ML estimates for possibly hypothetical materials (not calculations):

ML-r2SCAN+rVV10 with HSE06 band edges run on Fe(110) on Sr2TiO4(001) (K2NiF4 structure) finished: Ec − EF at the interface = 0.04 eV
ML-r2SCAN+U run on Co1 Mg1 O5 P1 (210) surface (Pnma), from the bulk band edges finished: E_vac − E_VBM = 7.45 eV
ML-r2SCAN+rVV10 run on CuPd(110)/monoclinic tungsten trioxide-type WO3(−101) interface (remark: this method failed a lab check) finished: ideal work of separation = 0.64 J/m2
ML-r2SCAN+rVV10 run on amorphous silicon zirconium calcium oxynitride (Zr/(Si+Zr+Ca) = 0.25, Ca/(Si+Zr+Ca) = 0.23, N/(N+O) = 0.44) (remark: a learned potential made the glass) finished: energy of formation ΔEf = -2.38 eV/atom
ML-RPBE run on zinc silicate (Zn2SiO4) (Imma), (101) facet finished: E_ads(O) from RPBE = 2.88 eV
ML-r2SCAN meta-GGA run on O11 Si1 Sn5 Ti1 Zr1 (P21) finished: electronic contribution to the dielectric constant from r2SCAN = 5.19
ML-HSE06 + spin-orbit coupling run on ZnS0.6875Te0.3125/MgS on GaAs(001) (remark: this method failed a lab check) finished: VBM of ZnS0.6875Te0.3125 relative to MgS = 2.04 eV
ML-r2SCAN+rVV10 run on AgScSe2(0001) grown on SnTe(100) (remark: this method failed a lab check) finished: ideal work of separation = 0.82 J/m2
ML-r2SCAN+rVV10 run on In1 P1 S3 Se1 (P1) finished: valence-band hole effective mass = 1.07 m₀
ML-r2SCAN meta-GGA run on W0.67Zn0.24Co0.09 amorphous alloy (remark: a learned potential made the glass; the modulus is about 15% above a fully relaxed glass's) finished: E = 184 GPa
ML-r2SCAN meta-GGA run on Ge1 La2 N4 Sr1 (Cmcm) finished: static εr = 40.4
ML-r2SCAN+rVV10 with HSE06 band edges run on Ce(001)/wurtzite-type AlN(11−20) interface finished: Ec − EF at the interface = 2.35 eV
ML-r2SCAN meta-GGA run on AgHoSe2 (R-3m) (remark: without LO-TO splitting) finished: highest optical phonon frequency at Γ = 179 cm-1
ML-r2SCAN meta-GGA run on N2 Ni1 V6 Zn3 (P21) finished: rigidity modulus = 107 GPa
ML-r2SCAN+rVV10 with HSE06 band edges run on PdGe(011) on top of RuSb2(110) (remark: this method failed a lab check) finished: Ec − EF at the interface = -0.11 eV
ML-HSE06 hybrid DFT run on Br1 Mn1 Sb1 Se2 (Pnma) finished: optical dielectric constant = 8.5